Estimates, from a fitted model

# ML-estimated volume per atom [Å³]; ML-estimated enthalpy of formation [eV/at.]
U2Ga8Mn intermetallic = 18.32, -0.35
thallium uranium copper sulfide (TlUCuS3) (Cmcm) = 23.2, -1.15
europium uranium sulfide (Eu2US6) = 21.8, -1.83
Th3U2Ga12 intermetallic = 21.0, -0.52
U2As2O11 (P21/c) = 15.50, -2.41
samarium thorium germanide (SmThGe) = 27.4, -0.74
plutonium indium germanide (PuIn2Ge2) = 23.2, -0.39
potassium uranium indium selenide (KU2In6Se13) = 27.9, -0.97